Estimates, from a fitted model

ML-estimated formation energy [eV/atom]:
Ta0.9Ti0.1C0.996: -0.76
Hg6As4PbO6: -0.64
HfIr: -0.98
Y3In: -0.42
Gd4Al23Ni6: -0.52
Na3AlN2: -0.61
C0.5Nb1.5N0.86: -1.00
PbI2O6: -0.62
Cr2PdS4: -0.77
Mg3Ga2: -0.17
Eu2Ag2GeFeO7: -2.07
NbLiCd3O6: -1.97
Mn0.25Fe0.75N1.97: 0.15
Rb3Ti2Br9Cl2: -1.74
H3AsO4: -1.19
KSe2: -0.73
Ba3Ti2SiS9: -1.81
In0.78Ge0.22: -0.03
B4C0.8N0.2 [R-3m]: -0.19
ordered Mg0.25Zn0.75: -0.10
Fe1.023Sb0.25As0.75: -0.20
Ti3O7: -3.18
LaRu: -0.23
ZnH2: 0.04
RuSe0.0585S1.8915: -0.70
GaVO4: -2.29
Y3Ga: -0.43
Tl3AgS2: -0.30
TiSi2C3: -0.38
La3Al3H2O10: -3.27
Cd4V2O9: -1.89
Nd15ZrZn9Hg3: -0.38